ML estimates for materials that may not exist

Within ML-HSE06 hybrid DFT, Ca5ZrTa6O22 (P21) is found to have an estimated energy gap of 5.2 eV. InAl4Sb5 (Cmc21) was studied in ML-r2SCAN+rVV10, where its elastic shear modulus equals 29 GPa. Within ML-r2SCAN meta-GGA, Ti3Br2 (Ama2) is found to have a formation energy from the elements of -0.8 eV/atom. Within ML-HSE06 + SOC, In0.0625Al0.75Ga0.1875Sb/Al0.0625Ga0.9375Sb on InAs(001) (remark: this method failed a lab check) is found to have an electron barrier from the first layer into the second layer of -0.4 eV. Within ML-r2SCAN meta-GGA, Rb2Se2O7 (P1) is found to have an estimated energy gap of 4.1 eV. CsHfON (Pca21) was studied in ML-r2SCAN meta-GGA, where its estimated energy gap equals 3.4 eV. a crystalline HfTiN2 gate on SiO2 was studied in ML-r2SCAN meta-GGA (remark: a learned potential made the glass), where its work of adhesion Wad for rigid separation equals 1.2 J/m². TiS2/single-layer SnSe was studied in ML-r2SCAN+rVV10 with HSE06 band edges (remark: this method failed a lab check), where its n-type Schottky barrier height equals 1.6 eV. Li2Al2IBrCl6 (P1) was studied in ML-HSE06 hybrid DFT, where its estimated energy gap equals 5.7 eV. Within ML-DD-RSH-CAM, the point defect Se_Cd in CdZn2Se3 (Cc) (remark: further charges may be stable) is found to have a donor level (0/+1) above Ev of 0.8 eV. Within ML-HSE06 + SOC, InAsP (56.25% P)/GaSb (substrate: InP(001)) (remark: this method failed a lab check) is found to have an electron barrier from the first layer into the second layer of 0.8 eV. Within ML-r2SCAN meta-GGA, Si3Bi on amorphous HfO2 (remark: a learned potential made the glass) is found to have a work of adhesion Wad for rigid separation of 1.1 J/m². normal spinel MgIn2S4 was studied in ML-r2SCAN meta-GGA, where its lattice contribution to the thermal conductivity at 300 K (directional average, single isotope per element, r2SCAN + BTE) equals 7 W/m-K. an Os(0001) coating on PbO(001) was studied in ML-r2SCAN+rVV10 with HSE06 band edges, where its n-type Schottky barrier height equals 0.7 eV. a crystalline Ti3ZrN4 gate on ZrO2, with 2 O/nm² at the interface was studied in ML-r2SCAN meta-GGA (remark: a learned potential made the glass; this method failed a lab check), where its effective work function equals 3.9 eV. Within ML-r2SCAN meta-GGA, non-crystalline Si0.73Mg0.27O0.659N0.714 (remark: a learned potential made the glass) is found to have a static relative permittivity εr of 8. cubic LiBr(100) deposited on α-BaCu2S2(001) was studied in ML-r2SCAN+rVV10 (remark: this method failed a lab check), where its separation work equals 0.5 J/m². Within ML-r2SCAN meta-GGA, Zr3BN5(100) (P4/ncc) (from the bulk band edges) is found to have an ionization energy of 4.2 eV. non-crystalline (SiO2)0.503(TiO2)0.428(La2O3)0.07 was studied in ML-r2SCAN meta-GGA (remark: a learned potential made the glass), where its estimated E_gap (incl. tail states) equals 3.2 eV. rhombohedral Ti5Al2C3(0001) deposited on monoclinic Ta2O5(100) was studied in ML-r2SCAN+rVV10 (remark: this method failed a lab check), where its separation work equals 3.5 J/m². Within ML-r2SCAN+rVV10, monolayer SnS2 on 1T-TaSe2 is found to have a work of adhesion W_adh for rigid separation of 0.2 J/m². MnZn6Ga2Ag5 (R3m) was studied in ML-r2SCAN+rVV10, where its formation energy from the elements equals 0.0 eV/atom. Cl on S's site in RbCu2VSe2S2 (Ama2) was studied in ML-DD-RSH-CAM (remark: further charges may be stable), where its donor level (0/+1) above Ev equals 0.4 eV. Bi(0001) on Sr2TiO4(001) (K2NiF4 structure) was studied in ML-r2SCAN+rVV10 (remark: this method failed a lab check), where its ideal work of separation (W_sep) equals 0.4 J/m². Pd5Ag (Cmmm) was studied in ML-r2SCAN meta-GGA, where its elastic shear modulus equals 50 GPa. InAuS3 (Cmc21) was studied in ML-DD-r2SCANH with spin-orbit coupling, where its estimated energy gap equals 1.4 eV. Within ML-r2SCAN meta-GGA, RaCdF4 (C2/c) is found to have an average electron effective mass of 0.5 m_0. Within ML-r2SCAN meta-GGA, Mg27AlSn15Pt5 (P-31m) is found to have an estimated energy gap of 0.0 eV. Fr3TaRhBr7F3 (Cm) was studied in ML-HSE06 hybrid DFT, where its estimated energy gap equals 2.3 eV. TiO2(112) [I41/amd] deposited on orthorhombic SrZrO3(010) was studied in ML-r2SCAN+rVV10 (remark: this method failed a lab check), where its separation work equals 1.5 J/m². Sr4Li2Co2CN3 (P42/mnm) (absolute temperature 300 K) was studied in ML-r2SCAN meta-GGA, where its lattice thermal conductivity κl in the absence of isotopic disorder equals 5 W/m-K. NiZnAl2 (Pnma) was studied in ML-r2SCAN meta-GGA, where its plasma energy ħω_p equals 4.0 eV.